Estimates for ideal, clean interfaces

Fm-3m TaN(100) on Pmmn Cu3Ge(001) by estimated r2SCAN+rVV10 → work per unit area to separate the interface into two free surfaces 2.12 J m⁻²
tetragonal tin(110)/hexagonal zirconium(0001) interface by estimated r2SCAN+rVV10 → work per unit area to separate the interface into two free surfaces 2.83 J m⁻²
I-4 Ti3Ge(101) on P-6m2 MoP(0001) by estimated r2SCAN+rVV10 → work per unit area to separate the interface into two free surfaces 4.35 J m⁻²
cubic indium phosphide (110)/stannite Cu2CdGeTe4(001) interface by estimated r2SCAN+rVV10 → work per unit area to separate the interface into two free surfaces 0.58 J m⁻²
zinc(0001) on a magnesium titanate (0001) substrate by estimated r2SCAN+rVV10 (remark: this method failed a lab check: a work of adhesion's change between two substrates) → reversible work per unit area to separate the interface into two free surfaces 0.71 J m⁻²
hexagonal tantalum disilicide (0001)/β-Ta2N(10-10) interface by estimated r2SCAN+rVV10 → work per unit area to separate the interface into two free surfaces 4.25 J m⁻²
cubic YZn(100)/monoclinic niobium pentoxide (111) interface by estimated r2SCAN+rVV10 (remark: this method failed a lab check: work of separation) → work per unit area to separate the interface into two free surfaces 3.38 J m⁻²
nickel(111) on a molybdenum diboride (01−12) substrate by estimated r2SCAN+rVV10 (remark: this method has passed no lab check, and failed one on pairs that react) → reversible work per unit area to separate the interface into two free surfaces 3.88 J m⁻²